# Surrogate-model predictions for materials that may not exist (not simulated directly)

ML-RPBE gives the (0001) surface of LaIn3 in P63/mmc an adsorption energy of H2O by RPBE of -0.49 eV.
an ML model of the study of adsorption in HSE06 (starting from r2SCAN's structures) predicts that the (103) surface of TiIr3Al2 in P4/mmm has an adsorption energy of H by HSE06 of -1.09 eV.
ML-RPBE gives the (110) surface of Al4Cd2AgSe4S3 in P-1 an adsorption energy of CO by RPBE of -0.33 eV.
ML-r2SCAN gives the (112) surface of PmZn2Al2 in I4/mmm an adsorption energy of S by r2SCAN of -2.15 eV.
an ML model of the study of adsorption in HSE06+D4 (starting from r2SCAN's structures) gives the (11-1) surface of BiCuRuO5 in C2/c an adsorption energy of Cl by HSE06+D4 of -0.13 eV.
ML-r2SCAN gives the (100) facet of CuMoS2 in No. 7 an adsorption energy of OH by r2SCAN of 0.06 eV.
ML-RPBE gives the (100) facet of lanthanum tantalum oxynitride (LaTaON2) in No. 46 an adsorption energy of N by RPBE of 1.13 eV.
an ML model of the study of adsorption in HSE06 (starting from r2SCAN's structures) gives the (321) facet of Ga3Rh4Bi in No. 229 an adsorption energy of O by HSE06 of 0.97 eV.
an ML model of the study of adsorption in HSE06+D4 (starting from r2SCAN's structures) predicts that the (0001) surface of Tb2Co2At in P63/mmc has an adsorption energy of CO by HSE06+D4 of -1.51 eV.
an ML model of the study of adsorption in HSE06 (starting from r2SCAN's structures) gives the (010) facet of lanthanum sesquitelluride (La2Te3) in No. 70 an adsorption energy of CO by HSE06 of -0.40 eV.
ML-r2SCAN gives the (10-10) facet of Na5Ru19P12 in No. 189 an adsorption energy of O by r2SCAN of -0.60 eV.
ML-r2SCAN predicts that the (10-12) facet of YBa2N3 in No. 164 has an adsorption energy of O by r2SCAN of -0.59 eV.
ML-r2SCAN gives the (001) surface of Sc2AlO in I41/amd an adsorption energy of OOH by r2SCAN of 1.98 eV.
ML-RPBE predicts that the (112) facet of Ta4W5Mo4 in No. 12 has an adsorption energy of N by RPBE of -1.86 eV.
an ML model of the study of adsorption in HSE06 (starting from r2SCAN's structures) gives the (001) facet of TiPt5Si in No. 139 an adsorption energy of H by HSE06 of -0.55 eV.
ML-r2SCAN predicts that the (110) surface of MgMnW3N5 in Cm has an adsorption energy of CH3 by r2SCAN of -0.34 eV.